These calculated values have been blurred a little, so none is exact.

Density functional theory with approximate hybrid DFT (HSE06) puts the metastable charge-state transition level (3−/2−) under the CBM for the v(O) defect in α-BeO at about 0.5 eV.
For the v(Se)–In(Zn) center in ZnSe, the metastable charge-state transition level (+/2+) under the CBM expected from approximate hybrid DFT (HSE06) is 2.58 eV.
[approximate hybrid DFT (HSE06)] The metastable charge-state transition level (2+/3+) under the CBM for S on O's site next to interstitial O in monoclinic HfO2 (P21/c) (remark: S_O–O_i(+2) has rearranged away from the named sites) is 4.7 eV.
Entry for N on P's site next to a vacancy of P in zinc-blende InP (F-43m): approximate hybrid DFT (HSE06) metastable charge-state transition level (−/0) under the CBM = 0.4 eV.
Within approximate hybrid DFT (HSE06), the metastable charge-state transition level (0/+) under the CBM for the H(i)–v(Ti) center in anatase (TiO2) (remark: the host may rearrange around v_Ti–H_i(+1); the host may rearrange around v_Ti–H_i(0)) comes to 1.5 eV.
The approximate hybrid DFT (HSE06) result for the metastable charge-state transition level (+/2+) under the CBM of the F(O)–F(O) center in Si2N2O (Cmc21, No. 36) is 2.38 eV.
For Al on Hf's site next to Ba on Hf's site in monoclinic HfO2 (P21/c), approximate hybrid DFT (HSE06) gives the metastable charge-state transition level (3−/2−) under the CBM as about 3.25 eV.
System: the v(O)–Hf(Si) center in low quartz (SiO2) (remark: Hf_Si–v_O(+2) may not be converged); functional: approximate hybrid DFT (HSE06); metastable charge-state transition level (+/2+) under the CBM: 3.7 eV.
The approximate hybrid DFT (HSE06) data give the metastable charge-state transition level (2−/−) under the CBM for the C(O)–Al(Zr) center in m-ZrO2 as about 1.84 eV.
If approximate hybrid DFT (HSE06) is used for the Y(Al)–Ge(Al) center in α-Al2O3, the resulting metastable charge-state transition level (2−/−) under the CBM is 0.2 eV.
Our approximate hybrid DFT (HSE06) estimate of the metastable charge-state transition level (3−/2−) under the CBM for the Li(i)–v(Hf) center in monoclinic HfO2 (P21/c, No. 14) (remark: the atom fills the vacancy) is 4.0 eV.
The short answer is that the approximate hybrid DFT (HSE06) metastable charge-state transition level (0/+) under the CBM for the C(i)–P(C) center in diamond (C) (remark: P_C–C_i(+1) is lower with its parts further apart; P_C–C_i(0) is lower with its parts further apart) is 3.2 eV.
[approximate hybrid DFT (HSE06)] The metastable charge-state transition level (4+/5+) under the CBM for the Mo(In)–C(O) center in cubic In2O3 (remark: a level of C_O–Mo_In may be missing) is about 1.16 eV.
In the approximate hybrid DFT (HSE06) description of Al on Ti's site next to N on O's site in anatase TiO2 (I41/amd), the metastable charge-state transition level (4+/5+) under the CBM is about 2.06 eV.
